{"formula": "Sr3Si3As2P2Se11", "sg": "P2_1/c", "case": "N(Se) center", "xc": "ML-DD-RSH-CAM", "remark": "further charges may be stable", "transition level above valence band (0/-1) [eV]": 0.80}
{"formula": "junction between In0.5625Al0.1875Ga0.25As0.4375P0.5625 and In0.25Al0.125Ga0.625As grown on GaAs(001)", "xc": "ML-HSE06 with spin–orbit coupling", "remark": "this method failed a lab check", "electron barrier from the first layer into the second [eV]": -0.13}